Values estimated by a neural network

crystal & symmetry & method & reflectance (λ = 550 nm) [%] \\
\hline
LaNb2Ag & Cmcm, no. 63 & ML-r²SCAN & 59 \\